These calculated values have been blurred a little, so none is exact

According to approximate HSE06, Al on Hf's site next to interstitial H in polar orthorhombic HfO2 has a binding energy (positive if they attract) (Fermi level at the conduction band's bottom) of 0.06 eV. At the approximate HSE06 level, a nearest-neighbor pair of a Zr_Al substitution and a Si_Al substitution in α-Al2O3 shows a binding energy of the complex formed via Si_Al(+1) + Zr_Al(-1) → Si_Al–Zr_Al(0) of 2.03 eV. According to approximate HSE06, vanadium at the Si position in 4H-carborundum (space group P6_3mc) has a (0/-) charge transition level above the VBM of 2.19 eV. At the approximate r2SCAN level, the interstitial Mn atom carrying total charge +1 in silicon (unpaired electrons: 4) shows a migration barrier (in all three dimensions) of 0.53 eV.